Approximate values: calculated results with some random noise added.

According to approximate r²SCAN (Ansatz, on a learned potential's structure, coarse mesh), the segregation energy normalised per defect for a (10-14) grain boundary in Ru with its roomy atom taken out and its tight atom taken out equals about -1.9 eV.
For a Σ3(112) grain boundary in Mo with C in hole 1, the approximate LDA (Quantum ESPRESSO, on a learned potential's structure) segregation energy normalised per defect is -1.62 eV.
The approximate HSE06 (VASP, on a learned potential's structure, coarse mesh) prediction for the segregation energy normalised per defect of the O-decorated Σ17(530) boundary in Cu (interstitial position 1) is -1.17 eV.
According to approximate DFT (r2SCAN), the segregation energy normalised per defect for a Σ27(115) grain boundary in Rh with B in hole 1 equals about -1.50 eV.
Applied to the S-doped Ru (31-40) GB (interstitial site 1), approximate DFT (r2SCAN) gives the segregation energy normalised per defect as -2.18 eV.
In the approximate r²SCAN (VASP, on a learned potential's structure, mesh ang: 32) description of a Σ3(111) grain boundary in Mo with C in hole 1, the segregation energy normalised per defect is about -1.9 eV.
With the approximate HSE06 (Ansatz, on a learned potential's structure, mesh ang: 32) functional, the segregation energy normalised per defect for a Σ19(116) CSL boundary in W with B solute in interstitial void 2 works out to -4.00 eV.
